## monoclinic Ag₂MgSiSeS₃ (space group Cm, #8), interchange of one Ag atom and one Mg atom, charge: 0
ML-r²SCAN results
site-exchange energy for two neighboring atoms: 0.1 eV

## tetragonal SrCdSb₂ (space group P4/nmm, #129), interchange of one Sb atom and one Cd atom, charge: 0
ML-r²SCAN results
site-exchange energy for two neighboring atoms: 2.0 eV

## OSi2 (space group Fm-3m), O and Si on each other's sites, charge: 0
ML-r²SCAN results
site-exchange energy for two neighboring atoms: 4.8 eV

## Rh2FeCu (space group I4/mmm), Cu and Fe on each other's sites, charge: 0
ML-r²SCAN results
site-exchange energy for two neighboring atoms: 0.0 eV

## orthorhombic FeNi₂Pt₃ (space group Cmmm, #65), interchange of one Pt atom and one Fe atom, charge: 0
ML-r²SCAN results
site-exchange energy for two neighboring atoms: 0.4 eV

## monoclinic In₂SiS₄ (space group C2/m, #12), interchange of one In atom and one Si atom, charge: 0
ML-r2SCAN+rVV10 results
site-exchange energy for two neighboring atoms: 0.6 eV

## rhombohedral MgSb₃Si₇ (space group R-3c, #167), interchange of one Sb atom and one Si atom, charge: 0
ML-r²SCAN results
site-exchange energy for two neighboring atoms: 0.7 eV

## hexagonal Cu₂ZrSc (space group P6₃/mmc, #194), interchange of one Cu atom and one Sc atom, charge: 0
ML-r²SCAN results
site-exchange energy for two neighboring atoms: 1.8 eV

## Li3NbO4 (space group P1), Nb and Li on each other's sites, charge: 0
ML-r2SCAN+U results
site-exchange energy for two neighboring atoms: 2.5 eV

## hexagonal Ta₄AuZnC₂ (space group P-6m2, #187), interchange of one C atom and one Ta atom, charge: 0
ML-r²SCAN results
site-exchange energy for two neighboring atoms: 9.0 eV

## rhombohedral TlBe₂(BO₃)F₂ (space group R-3c, #167), interchange of one B atom and one Be atom, charge: 0
ML-r²SCAN results
site-exchange energy for two neighboring atoms: 1.4 eV

## cubic ordered In₀.₇₅Al₀.₂₅Sb (space group P-43m, #215), interchange of one Al atom and one In atom, charge: 0
ML-r2SCAN+rVV10 results
site-exchange energy for two neighboring atoms: 0.0 eV

## Rb5Be4AgSn4As6P4 (space group Cm), Be and Sn on each other's sites, charge: 0
ML-r²SCAN results
site-exchange energy for two neighboring atoms: 0.6 eV

## orthorhombic indium(I) oxide (In₂O) (space group Cmcm, #63), interchange of one In atom and one O atom, charge: 0
ML-r2SCAN+rVV10 results
site-exchange energy for two neighboring atoms: 2.4 eV

## triclinic Cu₃P₃Se₂SN₃ (space group P-1, #2), interchange of one N atom and one S atom, charge: 0
ML-r²SCAN results
site-exchange energy for two neighboring atoms: 1.7 eV

## tetragonal NiRu₃ (space group I4/mmm, #139), interchange of one Ru atom and one Ni atom, charge: 0
ML-r²SCAN results
site-exchange energy for two neighboring atoms: -0.1 eV

## orthorhombic NH₄LiSeO₄ (space group Pna2₁, #33), interchange of one Se atom and one N atom, charge: 0
ML-r²SCAN results
site-exchange energy for two neighboring atoms: 3.1 eV

## spinel zinc aluminum selenide, interchange of one Al atom and one Zn atom, charge: 0
ML-r²SCAN results
site-exchange energy for two neighboring atoms: 0.6 eV

## cubic antiperovskite Ni₃InC, interchange of one Ni atom and one In atom, charge: 0
ML-r²SCAN results
site-exchange energy for two neighboring atoms: 2.7 eV

## monoclinic Sc₃AlZn₃Ga₂O₁₂ (space group P2₁/m, #11), interchange of one Zn atom and one Sc atom, charge: 0
ML-r²SCAN results
site-exchange energy for two neighboring atoms: 0.8 eV

## LiNdSn (space group P63mc), Sn and Li on each other's sites, charge: 0
ML-r²SCAN results
site-exchange energy for two neighboring atoms: 2.5 eV

## cubic Gd₁₂SiO₂₀ (space group I23, #197), interchange of one Gd atom and one Si atom, charge: 0
ML-r²SCAN results
site-exchange energy for two neighboring atoms: 3.4 eV

## hexagonal PdBi (space group P6₃/mmc, #194), interchange of one Bi atom and one Pd atom, charge: 0
ML-r²SCAN results
site-exchange energy for two neighboring atoms: 2.7 eV

## tetragonal Ra₂YCr₃O₈ (space group P4/mmm, #123), interchange of one Cr atom and one Ra atom, charge: 0
ML-r2SCAN+U results
site-exchange energy for two neighboring atoms: 5.3 eV